Surrogate-model predictions (not calculations).

We ran ML-r²SCAN on the neutral V_Pd defect in PdRh3Al4 in P4/mmm, tetragonal (Pd-rich) and found that its formation energy is 1.4 eV. When melt-quenched amorphous HfO2-Ta2O5-Al2O3-Sc2O3 (molar ratio 54:22.6:20.4:2.9) is calculated with ML-r2SCAN+rVV10 (remark: a learned potential made the glass), the Young's modulus is 129 GPa. When monolayer HfSe2 on CoSi2(111) is calculated with ML-r2SCAN+rVV10 with HSE06 band edges (remark: this method failed a lab check), the electron barrier is 0.3 eV. When Cu5SnZn2 in Amm2, orthorhombic is calculated with ML-r²SCAN, the bulk modulus is 128 GPa. When Pb16CaZr15O48 in R3, rhombohedral is calculated with ML-HSE, the predicted band gap is 3.3 eV. When the CdSe–InGaAs (62.5% In) heterointerface, pseudomorphic on InP(001) is calculated with ML-HSE06 + SOC (remark: this method failed a lab check), the electron barrier from the first layer into the second is 0.0 eV. When the (20-23) surface of Mg5Ru2O10 in P63/mmc (from the bulk band edges) is calculated with ML-r²SCAN, the ionization potential is 6.0 eV. We ran an ML model of a dielectric-dependent hybrid + SOC on β-Al0.75In0.25GaO3/β-Al1.25In0.25Ga0.5O3 on β-Al0.5Ga1.5O3(−201) (remark: this method failed a lab check) and found that its hole barrier from the first layer into the second is 0.2 eV. When Al2FeSn2 in I41/amd is calculated with ML-r²SCAN, the plasma frequency is 2.7 eV. When SrLaAl3S7 in Cmm2, orthorhombic is calculated with ML-r²SCAN, the shear modulus is 25 GPa. When V in Pd at 600 K is calculated with ML-r²SCAN, the free energy of segregation to grain boundaries is -0.1 eV. When GaAg in contact with HfO2 is calculated with ML-r²SCAN (remark: a learned potential made the glass; this method failed a lab check), the effective work function is 3.9 eV. When the Al0.125Ga0.875As0.1875Sb0.8125–GaAsSb (62.5% Sb) heterointerface, pseudomorphic on InP(001) is calculated with ML-HSE06 + SOC (remark: this method failed a lab check), the hole barrier from the first layer into the second is 0.1 eV. When Y3ZnAl3 in Cmcm, orthorhombic is calculated with ML-r²SCAN, the resistivity at 300 K is 69 μΩ cm. We ran ML-r2SCAN+rVV10 on KAgCu2Br4 in Im-3, cubic and found that its formation energy is -0.7 eV/atom. We ran ML-r2SCAN+rVV10 with HSE06 band edges on the Al_i defect in AgAlS2 (silver aluminium sulfide) in I-42d, tetragonal (remark: further charges may be stable) and found that its transition level above valence band (+1/0) is 2.7 eV.